ML-r²SCAN gives tetragonal Au1 Co6 Sb1 (P4/mmm) a volume of 12.9 Å³/atom.
ML-r2SCAN+D4 predicts that triclinic S3 Se1 Si4 (P-1) has a volume of 21.1 Å³/atom.
ML-r²SCAN gives orthorhombic C2 V3 (Immm) a volume of 10.20 Å³/atom.
ML-r²SCAN predicts that Zr2Ge2N (P63/mmc) has a volume of 16.6 Å³/atom.
ML-r²SCAN gives cubic Pt1 Sb1 V6 (Pm-3) a volume of 14.5 Å³/atom.
ML-r2SCAN+rVV10 predicts that orthorhombic Au2 Cs2 O7 Rb8 S1 (Pnma) has a volume of 24.0 Å³/atom.
ML-r²SCAN predicts that tetragonal Ga3 Pd1 Sn4 Ti2 (P-4m2) has a volume of 20.2 Å³/atom.
ML-r2SCAN+rVV10 gives cubic Cs2 I6 Li1 Y1 (Fm-3m) a volume of 41.6 Å³/atom.
ML-r2SCAN+rVV10 predicts that triclinic Bi3 Sb1 Ta1 Te7 Y8 (P1) has a volume of 30.7 Å³/atom.
ML-r²SCAN gives trigonal S3 Sc4 Zn3 Zr2 (P-3m1) a volume of 18.8 Å³/atom.
ML-r²SCAN predicts that monoclinic La2 P1 Pt6 (C2/m) has a volume of 18.8 Å³/atom.
ML-r2SCAN+rVV10 predicts that Mo2Sb3P2 (P1) has a volume of 20.6 Å³/atom.
ML-r²SCAN predicts that Ca3La28Ag22Pt9 (P2/m) has a volume of 27.8 Å³/atom.
ML-r²SCAN gives CaPt2FeB (Cmmm) a volume of 15.4 Å³/atom.
ML-r²SCAN gives monoclinic Na10 Se2 Te19 Ti8 U3 (C2/m) a volume of 28.1 Å³/atom.
ML-r²SCAN gives hexagonal Al6 Ba1 La2 (P6/mmm) a volume of 26.7 Å³/atom.